Estimates for ideal, clean interfaces

Task: estimate the ML-predicted r2SCAN+rVV10 result for the tetragonal AlInP2(112) [zincblende (110)]/cubic HgF2(110) interface.
Answer: work of separation 2.7 J/m²

Task: estimate the ML-predicted r2SCAN+rVV10 result for I4/mmm Sr2TiO4(001) on P-1 CaGe2O5(010).
Answer: work of separation 0.61 J/m²

Q: What does ML-predicted r2SCAN+rVV10 give for I4/mmm NbPd3(001) on F-43m AlAs(110) (remark: this method failed a lab check: work of separation)?
A: The work of separation is 2.57 J/m².

Task: estimate the ML-predicted r2SCAN+rVV10 result for the cubic PrPt2(110)/tetragonal Zr3Te(110) interface.
Answer: work of separation 4.17 J/m²

Q: What does ML-predicted r2SCAN+rVV10 give for Li(110) on a Ni2Si(101) (Co2Si type) substrate (remark: this method has passed no lab check, and failed one on pairs that react)?
A: The work of separation is 2.56 J/m².

Q: What does ML-predicted r2SCAN+rVV10 give for I4/m XeIF7(001) on P-1 HfZrO4(001) [baddeleyite (001)]?
A: The work of separation is 0.37 J/m².

Q: What does ML-predicted r2SCAN+rVV10 give for the cubic NdMg2(111)/orthorhombic Nb3B4(001) interface?
A: The work of separation is 2.95 J/m².

Task: estimate the ML-predicted r2SCAN+rVV10 result for Ir(001) on a Si-terminated W5Si3(110) (W5Si3 type) substrate (remark: this method has passed no lab check, and failed one on pairs that react).
Answer: work of separation 4.72 J/m²

Task: estimate the ML-predicted r2SCAN+rVV10 result for the hexagonal V2GaC(0001)/orthorhombic BaI2(001) interface (remark: this method failed a lab check: work of separation).
Answer: work of separation 0.95 J/m²

Q: What does ML-predicted r2SCAN+rVV10 give for the tetragonal Ni2B(101)/hexagonal Hf5Ge3(10-11) interface?
A: The work of separation is 4.28 J/m².

Task: estimate the ML-predicted r2SCAN+rVV10 result for the tetragonal Zr2Ni(211)/orthorhombic AlTaO4(010) interface (remark: this method failed a lab check: work of separation).
Answer: work of separation 2.34 J/m²

Q: What does ML-predicted r2SCAN+rVV10 give for the hexagonal NbSi2(0001)/orthorhombic Sb2Se3(100) interface (remark: this method failed a lab check: work of separation)?
A: The work of separation is 1.14 J/m².